## Ir$_2$Pd$_6$Si (P4$_2$/mnm)
ML-r2SCAN meta-GGA results
Im ε$_{inter}$ at ħω = 2 eV: 20.3

## CaSi$_7$Zn$_3$ (R-3c)
ML-r2SCAN meta-GGA results
Im ε$_{inter}$ at ħω = 2 eV: 18.7

## AuHg$_2$Pd$_9$Pt$_3$S (P6$_3$/mmc)
ML-r2SCAN meta-GGA results
Im ε$_{inter}$ at ħω = 2 eV: 19.2

## Cs$_2$Sc$_2$Se$_4$Tb$_5$Te$_6$ (Cmmm)
ML-r2SCAN+rVV10 results
Im ε$_{inter}$ at ħω = 2 eV: 1.22

## Ca$_{12}$GaZn$_6$ (Im-3)
ML-r2SCAN meta-GGA results
Im ε$_{inter}$ at ħω = 2 eV: 9.1

## Na2CaOs4P4 (I4/mmm)
ML-r2SCAN meta-GGA results
Im ε$_{inter}$ at ħω = 2 eV: 9.6

## CaGa$_4$Sn$_8$ (I4/mmm)
ML-r2SCAN meta-GGA results
Im ε$_{inter}$ at ħω = 2 eV: 26.9

## BaMg$_2$Ni$_4$Sr (P2$_1$/m)
ML-r2SCAN meta-GGA results
Im ε$_{inter}$ at ħω = 2 eV: 14.5

## Ba$_2$CuGa$_6$Rh (P1)
ML-r2SCAN meta-GGA results
Im ε$_{inter}$ at ħω = 2 eV: 20.9

## LiCo6Cu18P16H3 (Pnma)
ML-r2SCAN meta-GGA results
Im ε$_{inter}$ at ħω = 2 eV: 15.7

## CaGa$_3$Ir$_4$ (P4/mmm)
ML-r2SCAN meta-GGA results
Im ε$_{inter}$ at ħω = 2 eV: 16.3

## Ca$_4$Ni$_2$RhSr (R-3m)
ML-r2SCAN meta-GGA results
Im ε$_{inter}$ at ħω = 2 eV: 11.7

## CuRh$_3$Ru$_2$Sn$_4$ (P-4m2)
ML-r2SCAN meta-GGA results
Im ε$_{inter}$ at ħω = 2 eV: 16.0

## HfTa2Nb2V4C9 (P-3m1)
ML-r2SCAN meta-GGA results
Im ε$_{inter}$ at ħω = 2 eV: 16.4

## NbSe (niobium monoselenide) (Pnma)
ML-r2SCAN meta-GGA results
Im ε$_{inter}$ at ħω = 2 eV: 17.8

## AgLa$_2$Rh (P4/mmm)
ML-r2SCAN meta-GGA results
Im ε$_{inter}$ at ħω = 2 eV: 16.4

## C$_7$Cr$_{13}$Hf$_6$P$_2$ (R3m)
ML-r2SCAN meta-GGA results
Im ε$_{inter}$ at ħω = 2 eV: 23.8

## Au$_2$CaSn (P6$_3$/mmc)
ML-r2SCAN meta-GGA results
Im ε$_{inter}$ at ħω = 2 eV: 8.7

## Gd3C2Bi (P63/mmc)
ML-r2SCAN meta-GGA results
Im ε$_{inter}$ at ħω = 2 eV: 11.1

## Zn5Ga2Al4 (C2/m)
ML-r2SCAN meta-GGA results
Im ε$_{inter}$ at ħω = 2 eV: 30.4

## As$_8$Ba$_3$FePd$_{17}$Sn$_2$ (I4/mmm)
ML-r2SCAN meta-GGA results
Im ε$_{inter}$ at ħω = 2 eV: 15.4

## CuNb$_2$Te (P2$_1$/m)
ML-r2SCAN meta-GGA results
Im ε$_{inter}$ at ħω = 2 eV: 19.8

## CrCu$_7$NiPd$_{14}$Sn (Pmma)
ML-r2SCAN meta-GGA results
Im ε$_{inter}$ at ħω = 2 eV: 19.3

## AgGa$_5$Pd$_2$ (Pbam)
ML-r2SCAN meta-GGA results
Im ε$_{inter}$ at ħω = 2 eV: 21.7